{"compound": "amorphous SiO2/HfO2 with an oxide layer of Mo", "method": "ML-r²SCAN", "remark": "a learned potential made the glass; this method failed a lab check; the HfO2 is largely crystalline", "Vt shift [V]": -0.245}